# Estimates from a network trained on simulations for real and hypothetical materials (not simulated directly)

CuBe2BS4 (Pnma), S and Cu on each other's sites, charge: 0 | ML-r²SCAN | energy to exchange two nearby atoms: 4.92 eV
MnSi (P2₁3), Mn/Si site exchange, charge: 0 | ML-r²SCAN | energy to exchange two nearby atoms: 2.73 eV
Li6Mn3GaP5 (P-1), Li and Ga on each other's sites, charge: 0 | ML-r²SCAN | energy to exchange two nearby atoms: 0.83 eV
BAsO₃Se (P2₁), B/As site exchange, charge: 0 | ML-r²SCAN | energy to exchange two nearby atoms: 2.44 eV